## InRh6Sn (P4/mmm)
ML-r2SCAN results
shear modulus: 82 GPa

## MgSn5Hg3Te5S4 (P21)
ML-r2SCANh results
clamped-ion dielectric permittivity ε(∞): 11.1